Within ML-r2SCAN with HSE06 band edges, the HfRh₃/Si (100) metal-semiconductor junction, with segregated Ge (remark: this method failed a lab check) is found to have an n-type Schottky barrier height of 0.58 eV.
Within ML-r2SCAN with HSE06 band edges, TiPdGe on Si(001), with segregated Li (remark: this method failed a lab check) is found to have an n-type Schottky barrier height of 0.36 eV.
Within ML-r2SCAN with HSE06 band edges, the La₂Ni₃/3C-SiC (110) metal-semiconductor junction (remark: this method failed a lab check) is found to have an n-type Schottky barrier height of 0.61 eV.
Within ML-r2SCAN with HSE06 band edges, the ScRu/BAs (001) metal-semiconductor junction (remark: this method failed a lab check) is found to have an n-type Schottky barrier height of 1.09 eV.